| Formula | Theory | Remark | Formation energy per atom [eV/atom] |
|---|---|---|---|
| niobium-magnesium-silicon glass (27 at.% Nb, 16 at.% Mg and 57 at.% Si) | ML-r²SCAN+rVV10 | a learned potential made the glass | -0.11 |
| germanium-silicon-tellurium glass (28 at.% Ge, 21 at.% Si and 51 at.% Te) | ML-r²SCAN+rVV10 | a learned potential made the glass | 0.07 |
| Si25.7Bi10O59.8N4.5 glass | ML-r²SCAN+rVV10 | a learned potential made the glass | -2.46 |
| amorphous Si42H29N29 at 2.289 g/cm³ | ML-r²SCAN+rVV10 | a learned potential made the glass | -0.48 |
| amorphous Ta38Zr34Ge28 oxide | ML-r²SCAN+rVV10 | a learned potential made the glass | -2.88 |
| Al-P-Zn-O glass (cation ratio Al:P:Zn = 49:41:10) | ML-r²SCAN+rVV10 | a learned potential made the glass | -2.77 |
| germanium-tellurium-selenium-sulfur glass (12 at.% Ge, 57 at.% Te, 17 at.% Se and 14 at.% S) | ML-r²SCAN+rVV10 | a learned potential made the glass | 0.01 |
| La-Ta-Ge-O glass (cation ratio La:Ta:Ge = 47:43:10) | ML-r²SCAN+rVV10 | a learned potential made the glass | -3.31 |